# Surrogate-model predictions (not calculations)

Within ML-r2SCAN with HSE06's shift, amorphous Si52B25Al19Na4 oxide (remark: a learned potential made the glass; this method failed a lab check) is found to have an estimated Tauc gap of 7.3 eV.

Within ML-r²SCAN, non-crystalline Si0.45Al0.3Sc0.14La0.11O1.455N0.18 (remark: a learned potential made the glass) is found to have a formation energy of -3.0 eV/atom.

CuAu3GaMn (space group #11) was studied in ML-r²SCAN, where its plasma frequency equals 5.1 eV.

P213 ZrOS(100) with a Pmmn CuTe(001) overlayer was studied in ML-r2SCAN+rVV10 with HSE06 band edges (remark: this method failed a lab check), where its electron barrier equals 2.4 eV.

The (20-21) surface of RhTc2 (space group P63/mmc) was studied in ML-RPBE, where its adsorption energy of CO by RPBE equals -1.8 eV.

Within ML-GW (G0W0@r2SCAN), CaPd3Zr4O12 (space group Im-3) is found to have an estimated band gap of 2.5 eV.

Nitrogen incorporated on the tellurium sublattice (NTe) in AgHg2AlTe4 (space group #121) was studied in ML-r2SCAN+rVV10 with HSE06 band edges (remark: further charges may be stable), where its transition level above valence band (0/-1) equals 0.0 eV.

Fm-3m CaO(100) on top of Cmcm YGe3(010), fit 2 was studied in ML-r2SCAN+rVV10 (remark: this method failed a lab check), where its work of separation equals 1.2 J/m².